Estimated by a model fitted to DFT

According to ML-estimated HSE06, an extra H atom between lattice sites with B occupying one Y site as its nearest neighbour in bixbyite Y2O3 (remark: shallow levels aren't counted) has an energy of the -1/-2 transition above the valence band top of 5.44 eV. According to ML-HSE06, Be at an Al site next to C on the O site in α-Al2O3 (remark: shallow levels aren't counted) has a +1/-1 thermodynamic level (from VBM) of 3.7 eV.